# Predictions of a model fitted to DFT for known or invented materials

Task: estimate the ML-HSE06 + spin-orbit coupling result for In0.9375Al0.0625As0.875Sb0.125/Al0.25Ga0.75Sb on In0.9625Ga0.0375P(110) (remark: this method failed a lab check).
Answer: band offset CBM(Al0.25Ga0.75Sb) − CBM(In0.9375Al0.0625As0.875Sb0.125) 0.73 eV

Task: estimate the ML-DFT-r2SCAN result for Nb2Se3/GaN(0001).
Answer: interfacial energy per unit area (γ_int) 1.51 J m-2

Task: estimate the ML-DFT-r2SCAN result for amorphous Ni37Co35Nb28 (remark: a learned potential made the glass; the modulus is about 15% above a fully relaxed glass's).
Answer: tensile modulus 146 GPa

Task: estimate the ML-DFT-r2SCAN result for La2WO5(O2) [Pbca].
Answer: ε(0) 21.4

Task: estimate the ML-HSE06 + spin-orbit coupling result for Al0.3125Ga0.6875N/In0.3125Al0.625Ga0.0625N on GaN(10−10) (remark: this method failed a lab check).
Answer: band offset VBM(Al0.3125Ga0.6875N) − VBM(In0.3125Al0.625Ga0.0625N) -0.13 eV

Q: What does ML-r²SCAN+rVV10 give for amorphous Mn45H55 (1.830 g/cc) (remark: a learned potential made the glass)?
A: The formation energy is -0.05 eV/atom.

Task: estimate the ML-DFT-r2SCAN result for crystalline SiC on an amorphous ZrO2 substrate (remark: a learned potential made the glass).
Answer: unrelaxed work of adhesion 3.03 J m-2

Task: estimate the ML-r²SCAN+rVV10 result for Mg2Zn4HgTe4S3 [P-4m2].
Answer: κL (avg., isotopically pure, 300 K, r2SCAN-BTE) 2.97 W m⁻¹ K⁻¹